A fitted model's guesses for materials that may not exist:

Q: What does ML-r2SCAN+rVV10 give for melt-quenched amorphous Ni46Se54 (remark: a learned potential made the glass)?
A: The energy of formation ΔE_f is -0.24 eV/atom.

Q: What does ML-r2SCAN give for Zr6NiRu5 (Immm)?
A: The formation enthalpy is -0.62 eV/atom.

Task: estimate the ML-r2SCAN result for Ca8La7LuZn30Ni14 (Pmm2, No. 25).
Answer: Drude plasma energy ħΩ_p 2.98 eV

Task: estimate the ML model of an optimally tuned hybrid with spin-orbit coupling result for Na6AsTc3Si6O24 (Pm).
Answer: estimated E_g 3.91 eV

Task: estimate the ML-r2SCAN+rVV10 result for the thorium tantalum vanadium germanide Th4TaV3Ge8 (Imm2, No. 44).
Answer: bulk modulus K 119 GPa

Task: estimate the ML-r2SCAN+rVV10 with HSE06 band edges result for a face-centered cubic Au (111)/orthorhombic Sc2S3 (001) stack (remark: this method failed a lab check).
Answer: n-type Schottky barrier height 0.49 eV

Q: What does ML-r2SCAN give for melt-quenched amorphous LaSiMgTiOxNy (La:Si:Mg:Ti = 36:33:28:3, O:N = 77:23) (remark: a learned potential made the glass)?
A: The estimated band gap (tail states included) is 2.96 eV.

Q: What does ML-r2SCAN give for ScTa3Ru4 intermetallic (Pmmm, No. 47)?
A: The estimated E_g is 0.00 eV.

Task: estimate the ML-r2SCAN result for TeRhPbAu2 (Fmm2, No. 42).
Answer: electrical resistivity at 300 K 55 uOhm cm

Task: estimate the ML-r2SCAN+rVV10 result for Sc2Mo3GeB2 (I-42m, No. 121).
Answer: estimated E_g 0.00 eV

Q: What does ML-r2SCAN+rVV10 give for tetragonal SrMoO4 (112) deposited on triclinic HfZrO4 (001) [baddeleyite (001)] (remark: this method failed a lab check)?
A: The separation work is 1.53 J m⁻².

Q: What does ML-HSE06 give for aluminum on the magnesium site in corundum-type Mg4Nb2O9 (remark: further charges may be stable)?
A: The donor level (+/0) above E_v is 4.44 eV.

Task: estimate the ML-r2SCAN result for a (001) slab of SrMg2Ga2 intermetallic (P4/mmm, No. 123).
Answer: WF 2.63 eV

Task: estimate the ML-r2SCAN with HSE06 band edges result for ScRh3 on an AlN (0001) substrate (remark: this method failed a lab check).
Answer: n-type Schottky barrier height 3.12 eV

Task: estimate the ML-r2SCAN+D3 result for melt-quenched amorphous As61Ge16Se23 (remark: a learned potential made the glass).
Answer: estimated band gap (tail states excluded) 1.35 eV

Task: estimate the ML-r2SCANh result for the scandium indium nitride ScIn31N32 (Pm-3m, No. 221).
Answer: formation enthalpy 0.07 eV/atom